Surrogate-model predictions

crystal & symmetry & system & theory & result \\
\hline
C & Fd-3m & Mn on C's site next to interstitial Mn & ML-estimated HSE06 & binding energy (positive if they attract) (Fermi level at the conduction band's bottom) 2.91 eV \\
diamond cubic Si & Fd-3m & B on Si's site next to Ga on Si's site & estimated HSE06 & binding energy (positive if they attract) (Fermi level at the valence band's top) 0.2 eV \\